compound	symmetry	method	nc(589 nm)
rhombohedral ordered Mg₂Sn₀.₅Si₀.₅	R3̄m, No. 166	ML-r2SCAN shifted to the HSE06 gap	5.03
Cs2NaIn3(CN)6	P63/mmc	ML-r2SCAN shifted to the HSE06 gap	2.00
rhombohedral NaGdTe₂	R3̄m, No. 166	ML-r2SCAN+rVV10 shifted to the HSE06 gap	2.81
Cs3CdBr5	P41	ML-r2SCAN+rVV10 shifted to the HSE06 gap	1.77
tetragonal Ca₂Cu₄HgGe₂As₁₂	I4₁/a, No. 88	ML-r2SCAN shifted to the HSE06 gap	4.74
trigonal Fr₆Mg₃Te₂I₆Cl₂	P3̄m1, No. 164	ML-r2SCAN shifted to the HSE06 gap with spin–orbit coupling	1.98
tetragonal BaSe₂ (barium diselenide)	I4/mcm, No. 140	ML-r2SCAN+rVV10 shifted to the HSE06 gap	2.39
CaBi2(O2)(SO4)2	Fdd2	ML-r2SCAN shifted to the HSE06 gap	1.97
orthorhombic LiB₆C	Immm, No. 71	ML-r2SCAN shifted to the HSE06 gap	2.73
orthorhombic Rb₂NaInP₂	Ibam, No. 72	ML-r2SCAN+rVV10 shifted to the HSE06 gap	3.03
rhombohedral LaMgSiCl	R3̄m, No. 166	ML-r2SCAN+rVV10 shifted to the HSE06 gap	4.10
trigonal Rb₃I₂Br	P3̄m1, No. 164	ML-r2SCAN shifted to the HSE06 gap with spin–orbit coupling	1.70
orthorhombic CaFe₂OS₂	Pmmn, No. 59	ML-r2SCAN shifted to the HSE06 gap	2.63
tetragonal RbKTeO₄	I4mm, No. 107	ML-r2SCAN shifted to the HSE06 gap with spin–orbit coupling	1.75
monoclinic ordered Ca₄Hf₀.₅Zr₀.₅N₄	C2/c, No. 15	ML-r2SCAN shifted to the HSE06 gap	2.60
tetragonal KBa₂Mg₂Mn₃As₅	P4/nmm, No. 129	ML-r2SCAN+rVV10 shifted to the HSE06 gap	3.60
tetragonal Na₂CaCeCl₈	I4, No. 79	ML-r2SCAN shifted to the HSE06 gap	1.90
rhombohedral Na₃TaSe₃S	R3m, No. 160	ML-r2SCAN+rVV10 shifted to the HSE06 gap	2.15
orthorhombic ordered Cs₀.₅K₀.₅CaScF₆	Imma, No. 74	ML-r2SCAN shifted to the HSE06 gap	1.45
orthorhombic BaSbO₂F	Cmcm, No. 63	ML-r2SCAN shifted to the HSE06 gap	1.98
Y6BeO12	R-3	ML-r2SCAN shifted to the HSE06 gap	2.32
CsKH2PdF8	P21/c	ML-r2SCAN shifted to the HSE06 gap	1.54
tetragonal SnTe₂ (tin ditelluride)	I4̄2d, No. 122	ML-r2SCAN+rVV10 shifted to the HSE06 gap	3.95
orthorhombic K₃ScSi₂O₇	Pnma, No. 62	ML-r2SCAN shifted to the HSE06 gap	1.65